Q: What does ML-r2SCAN+rVV10 give for amorphous Si78N15P7 oxynitride with 45% N (remark: a learned potential made the glass)?
A: The elastic modulus is 155 GPa.

Q: What does ML-r2SCAN+rVV10 give for glassy 60ZrO2-17.6La2O3-22.4SiO2 (mol%) (remark: a learned potential made the glass)?
A: The elastic modulus is 103 GPa.

Task: estimate the ML-r2SCAN+rVV10 result for amorphous Ag77Ga23 oxide (remark: a learned potential made the glass).
Answer: elastic modulus 65 GPa

Task: estimate the ML-r2SCAN+rVV10 result for glassy Ge50Ga11Se39 (remark: a learned potential made the glass).
Answer: elastic modulus 48.1 GPa

Q: What does ML-r²SCAN give for amorphous Al74B15Ti7Cr4 (remark: a learned potential made the glass; the modulus is about 15% above a fully relaxed glass's)?
A: The elastic modulus is 109 GPa.

Task: estimate the ML-r2SCAN+rVV10 result for amorphous Si85Al15 oxynitride with 19% N (remark: a learned potential made the glass).
Answer: elastic modulus 103 GPa

Task: estimate the ML-r2SCAN+rVV10 result for glassy Hf0.72La0.15Si0.07Al0.06O0.758N0.758 (remark: a learned potential made the glass).
Answer: elastic modulus 142 GPa

Task: estimate the ML-r2SCAN+rVV10 result for glassy Si0.55Al0.45O1.546N0.153 (remark: a learned potential made the glass).
Answer: elastic modulus 107 GPa

Q: What does ML-r2SCAN+rVV10 give for glassy 52SiO2-48HfO2 (mol%) (remark: a learned potential made the glass)?
A: The elastic modulus is 88 GPa.

Task: estimate the ML-r2SCAN+rVV10 result for glassy As45Ge24Se31 (remark: a learned potential made the glass).
Answer: elastic modulus 27.1 GPa

Task: estimate the ML-r2SCAN+rVV10 result for glassy Zr28H46N18Ge8 (2.327 g/cc) (remark: a learned potential made the glass).
Answer: elastic modulus 141 GPa

Q: What does ML-r2SCAN+rVV10 give for glassy 53.8SiO2-25.3ZnO-9.9Ta2O5-11WO3 (mol%) (remark: a learned potential made the glass)?
A: The elastic modulus is 61 GPa.

Task: estimate the ML-r2SCAN+rVV10 result for glassy 28.2In2O3-24.4Nb2O5-47.3ZrO2 (mol%) (remark: a learned potential made the glass).
Answer: elastic modulus 106 GPa

Task: estimate the ML-r2SCAN+rVV10 result for glassy 52ZrO2-48SnO2 (mol%) (remark: a learned potential made the glass).
Answer: elastic modulus 132 GPa

Task: estimate the ML-r²SCAN result for melt-quenched amorphous Fe59Co18P15Y8 (remark: a learned potential made the glass; the modulus is about 15% above a fully relaxed glass's).
Answer: elastic modulus 129 GPa

Task: estimate the ML-r2SCAN+rVV10 result for amorphous Sb22Ge63Se15 (remark: a learned potential made the glass).
Answer: elastic modulus 51.9 GPa